Values estimated by a neural network for real and hypothetical materials

## cubic zinc aluminate (100)/cubic zinc gallate (100) stack
ML-r2SCAN+rVV10 results
remark: this method failed a lab check
interface separation energy: 5.8 J m-2

## orthorhombic Cs2Se3(010)/rhombohedral RbNdS2(0001) stack
ML-r2SCAN+rVV10 results
remark: this method failed a lab check
interface separation energy: 0.4 J m-2

## cubic Sc3InN(100)/tetragonal Ga2AsP(100) [zincblende (110)] stack, lattice match 4
ML-r2SCAN+rVV10 results
remark: this method failed a lab check
interface separation energy: 1.9 J m-2

## cubic iridium(111)/rock-salt lutetium nitride (100) stack
ML-r2SCAN+rVV10 results
remark: this method failed a lab check
interface separation energy: 2.3 J m-2

## tetragonal pentaniobium trisilicide (110)/cubic MgAg(110) stack
ML-r2SCAN+rVV10 results
remark: this method failed a lab check
interface separation energy: 2.6 J m-2

## monoclinic lanthanum disilicate (011)/hexagonal aluminum nitride (11-20) stack
ML-r2SCAN+rVV10 results
remark: this method failed a lab check
interface separation energy: 1.4 J m-2

## WC-type zirconium monotelluride (10-10)/tetragonal ditantalum boride (001) stack
ML-r2SCAN+rVV10 results
remark: this method failed a lab check
interface separation energy: 2.3 J m-2

## cubic bismuth orthosilicate (110)/orthorhombic Pd2B(110) stack
ML-r2SCAN+rVV10 results
remark: this method failed a lab check
interface separation energy: 1.2 J m-2

## cubic K2Pt(110)/tetragonal copper gallium sulfide (110) stack
ML-r2SCAN+rVV10 results
remark: this method failed a lab check
interface separation energy: 1.0 J m-2

## rhombohedral bismuth(01-12)/tetragonal SrNb4O6(001) stack
ML-r2SCAN+rVV10 results
remark: this method failed a lab check
interface separation energy: 0.8 J m-2

## P-3m1 CaMg2N2(0001) on Fm-3m Cu(111), fit 3
ML-r2SCAN+rVV10 results
remark: this method failed a lab check
interface separation energy: 1.5 J m-2

## P6/mmm SrPd5(0001) on P61 In2Se3(10-10)
ML-r2SCAN+rVV10 results
remark: this method failed a lab check
interface separation energy: 1.8 J m-2